Surrogate-model predictions

We ran ML-estimated r2SCAN+rVV10 on cubic Laves phase YRh₂(111) deposited on bct In(101) and found that its interface separation energy is 2.91 J/m^2.

When orthorhombic SiS₂(010) deposited on cubic AlP(110) is calculated with ML-estimated r2SCAN+rVV10, the interface separation energy is 0.19 J/m^2.

We ran ML-estimated r2SCAN+rVV10 on P63/mmc Ta3AlC2(0001) on I-42d CuInS2(101) (remark: this method failed a lab check: work of separation) and found that its interface separation energy is 2.72 J/m^2.

When Y(0001) on Mo-ended MoB2(0001) (rhombohedral MoB2 structure) is calculated with ML-estimated r2SCAN+rVV10 (remark: this method has passed no lab check, and failed one on pairs that react), the work of interfacial separation per unit area is 3.25 J/m^2.